Surrogate-model predictions

## monoclinic HfO2, nearest-neighbour pair of interstitial O and the Cd_Hf substitutional defect
ML-predicted HSE06 results
binding energy (positive if they attract) (Cd_Hf(-1) + O_i(0) → Cd_Hf–O_i(-1)): 0.88 eV